Estimated by a model fitted to DFT

With ML-HSE06, we obtain for substitutional Mg on the Si site immediately neighbouring substitutional N on the O site in Si2N2O (Cmc21) a fixed-charge binding energy (q = -2) of -0.07 eV.